Estimated by a model fitted to DFT

monoclinic HfO2 (P21/c), C on Hf's site next to Nb on Hf's site
functional: ML-predicted HSE06
remark: shallow levels aren't counted
energy of the +3/+2 transition above the valence band top: 0.26 eV